Estimates, from a fitted model

Columns: ML-estimated Debye temperature Θ_D [K]; ML-estimated bulk modulus [GPa]; ML-estimated formation enthalpy per atom [eV per atom]
O8 Ti1 W2 340, 79, -2.46
Sr8Ga8.5Si37.5 410, 74, -0.21
As2 Fe1 H4 N1 O8 Zn1 370, 55, -1.22
Sr0.97Ca0.03PtSi3 360, 100, -0.64
Co2 Na1 P2 370, 65, -0.60
TaSe1.49Te0.51 (P-3m1, #164) 180, 47, -0.79
LaAg0.2Cu0.2Te2 200, 50, -1.39
Al1 Co2 Ru1 430, 230, -0.30
O1 Sb1 Se2 Y1 220, 60, -1.73
Zr5Ge2.39Ru0.61 310, 120, -0.83
PtB5 620, 240, -0.14
Dy1 In1 Pd1 (P-62m, #189) 210, 90, -0.87
YbCr2Bi2 160, 48, -0.28
Al2BiAs 280, 63, -0.30
Mn1 Rh1 Sb3 230, 80, -0.31
Nb1 Pd2 Sn1 170, 160, -0.47
Pb1.9Bi0.1Ni 170, 72, -0.02
Ba1 Cu2 Ge1 S2 Te2 230, 47, -0.77
Zr6Zn2PbO8 400, 160, -2.66
Al1 Ti1 Zr1 370, 100, -0.38
B1 Cu1 Se4 230, 35, -0.20
Fe6Nb6C 430, 230, -0.21
Ge2Rh3S2 340, 140, -0.55
Ni0.025Co1.225Ge 410, 170, -0.21